1. AlNIr (Imma): ML-r2SCAN E_f -0.56 eV atom⁻¹
2. Ti2Pd3/β-Ga2O3(100) stack: ML-r2SCAN γ_int -1.73 J m-2